Machine-learning estimates, not calculations

Fm-3m K2PdCl6(111) on P63/mmc K3P(10-10) by estimated r2SCAN+rVV10 → work of separation 1.34 J m⁻²
hexagonal Ti2AlN(0001)/rhombohedral CaPtF6(01-12) junction by estimated r2SCAN+rVV10 (remark: this method failed a lab check: work of separation) → work of separation 6.56 J m⁻²